Estimated by a model fitted to DFT

1. I4/mcm TiSb2(110) on I4/mmm Bi2O2Se(112): estimated r2SCAN+rVV10 (remark: this method failed a lab check: work of separation) ideal work of separation (W_sep) 0.94 J/m2
2. P-3m1 Nd2O2S(0001) on Pbam Ca2SnO4(010): estimated r2SCAN+rVV10 ideal work of separation (W_sep) 1.38 J/m2